Compound  Space group  Method  Hole-band spin splitting [meV]
NaCa₂AlSe₄  Pmn2₁, orthorhombic  ML-r²SCAN + SOC  0.1
Rb₂NaYBr₆  Fm3̄m, cubic  ML-r²SCAN + SOC  0.0